Machine-learning estimates, not calculations

surrogate HSE06 run on β-Si3N4, substitutional Sn on the Si sublattice beside As on the Si site finished: binding energy evaluated at the conduction band's bottom = -1.53 eV
surrogate HSE06 run on HfO2 (Pca21), Ni interstitial beside substitutional Ta on the Hf sublattice finished: binding energy (positive if they attract) (Ta_Hf(-3) + Ni_i(0) → Ta_Hf–Ni_i(-3)) = 1.1 eV
surrogate HSE06 run on zinc-blende ZnSe (F-43m), 1NN complex of one Fe atom in an interstitial position with a single Cd atom replacing Zn finished: neutral-state association energy = 0.12 eV
surrogate HSE06 run on Hf0.5Zr0.5O2 in hafnia's polar orthorhombic form, with Hf and Zr in alternate (001) planes, Be at a site normally held by Hf directly beside a single N interstitial finished: binding energy (positive if they attract) (between neutral defects) = 4.52 eV
ML-HSE06 run on cubic GaAs, nearest-neighbor pair of Fe in place of one Ga atom and As at a Ga site finished: pair binding energy (As_Ga(+1) + Fe_Ga(0) → As_Ga–Fe_Ga(+1)) = 0.58 eV
ML-predicted HSE06 run on wurtzite GaN (P63mc), Hf on the Ga sublattice immediately neighbouring one Ca atom in place of a host Ga atom finished: binding energy for Ca_Ga(0) + Hf_Ga(+1) → Ca_Ga–Hf_Ga(+1) = 0.24 eV
estimated HSE06 run on quartz-type GeO2, Be_Ge-Ca_Ge pair finished: E_B (neutral) = 2.6 eV
estimated HSE06 run on theta-Al2O3, complex of calcium at an aluminum site and substitutional zinc on the aluminum sublattice finished: binding energy (positive if they attract) (between neutral defects) = 0.48 eV
ML-HSE06 run on wurtzite AlN, Ca substituting for Al and interstitial Na on neighbouring sites finished: binding energy (positive if they attract) (Fermi level at the conduction band's bottom) = 0.69 eV
surrogate HSE06 run on bixbyite Sc2O3, F substituting for O paired with a Ni atom at an interstitial site finished: pair binding energy at total charge +1 = 0.28 eV
ML-estimated HSE06 run on C (Fd-3m), S replacing a C atom paired with a Co atom at an interstitial site finished: binding energy in the neutral charge state = 2.08 eV
ML-predicted HSE06 run on molybdenite (MoS2) (P63/mmc), Be on Mo's site next to Re on Mo's site finished: reaction energy gain for Be_Mo(-1) + Re_Mo(+1) → Be_Mo–Re_Mo(0) = 0.54 eV
ML-estimated HSE06 run on hexagonal La2O3 (P-3m1), complex of the H interstitial and the Ti_La substitutional defect at nearest-neighbour separation finished: fixed-charge binding energy for Ti_La(-1) + H_i(-1) → Ti_La–H_i(-2) = 0.1 eV
estimated HSE06 hybrid DFT run on diamond cubic silicon (Fd-3m), germanium at a substitutional site paired with the vanadium interstitial finished: association energy (positive means attraction) for Ge_{Si}× + vanadiumᵢ•• -> (Ge_{Si}-vanadiumᵢ)•• = 0.01 eV
estimated HSE06 run on antiferrodistortive SrTiO3, Fe on Ti's site next to Sc on Sr's site finished: binding energy (positive if they attract) (between neutral defects) = 2.52 eV
estimated HSE06 run on anatase TiO2 (I41/amd), Si_Ti-Zr_Ti pair finished: binding energy (positive if they attract) (Si_Ti(+1) + Zr_Ti(0) → Si_Ti–Zr_Ti(+1)) = 0.05 eV
ML-HSE06 run on zinc-blende SiGe (F-43m), substitutional Mg on the Si site paired with the O_i defect at nearest-neighbour distance, an ordered alloy finished: binding energy associated with Mg_Si(-2) + O_i(0) → Mg_Si–O_i(-2) = 0.24 eV
estimated HSE06 run on HfSiO4 (I41/amd), first-neighbour pair formed by the Ni_i defect and As on the Hf sublattice finished: binding energy associated with As_Hf(+1) + Ni_i(+3) → As_Hf–Ni_i(+4) = -0.97 eV
surrogate HSE06 run on c-BAs, Be_B-Fe_B pair finished: energy released by the reaction Be_B(-1) + Fe_B(-1) → Be_B–Fe_B(-2) = -0.41 eV
surrogate HSE06 run on wurtzite ZnO, F on O's site next to N on O's site finished: binding energy (positive if they attract) (between neutral defects) = 1.72 eV
estimated HSE06 run on bixbyite In2O3 (Ia-3), first-neighbour pair formed by a single W atom replacing In and the Li-on-In substitution finished: pair binding energy for a Fermi level at mid-gap = 2.56 eV
ML-estimated HSE06 run on InGaZnO4 (P2/m), nearest-neighbor pair of Zn replacing an In atom and a Sb atom occupying an In site, an ordered alloy finished: binding energy (positive if they attract) (Sb_In(+2) + Zn_In(-1) → Sb_In–Zn_In(+1)) = 0.77 eV
ML-hybrid DFT (HSE06) run on 4H-SiC, Sb at the Si position neighboring vanadium at the Si position finished: Eb (positive = bound) for Sb_Si^• + vanadium_Si^• ⇌ (Sb_Si–vanadium_Si)^•• = -0.33 eV
surrogate HSE06 run on orthorhombic Si2N2O, Be on Si's site next to F on N's site finished: pair binding energy at total charge -2 = 0.88 eV
estimated HSE06 run on α-quartz SiO2, As_O-Zr_Si pair finished: binding energy (positive if they attract) (As_O(+1) + Zr_Si(0) → As_O–Zr_Si(+1)) = 0.98 eV
ML-HSE06 run on diamond-cubic Ge, single Li interstitial in the first coordination shell of substitutional Se on the Ge site finished: binding energy (positive if they attract) (Se_Ge(+2) + Li_i(+1) → Se_Ge–Li_i(+3)) = -0.55 eV
estimated HSE06 run on alpha-SnO (P4/nmm), B on Sn's site next to Sr on Sn's site finished: binding energy for B_Sn(+1) + Sr_Sn(0) → B_Sn–Sr_Sn(+1) = 0.48 eV
ML-HSE06 run on cuprite Cu2O, Be_Cu-V_O pair finished: binding energy (positive if they attract) (between neutral defects) = 0.18 eV
ML-predicted HSE06 run on monoclinic ZrO2, Sn on the Zr sublattice with Ca substituting for Zr as its nearest neighbour finished: binding energy, neutral complex from neutral partners = 0.41 eV
surrogate HSE06 run on zinc-blende ZnTe, Fe on the Zn sublattice next to P substituting for Zn finished: binding energy (positive if they attract) (Fermi level at the valence band's top) = 0.1 eV
surrogate HSE06 run on rhombohedral LaAlO3, Mg on Al's site next to Ta on La's site finished: binding energy (positive if they attract) (between neutral defects) = 4.66 eV
ML-HSE06 run on zinc-blende InP (F-43m), sulfur on the phosphorus site paired with substitutional yttrium on the indium sublattice finished: binding energy of the +1 complex = 0.15 eV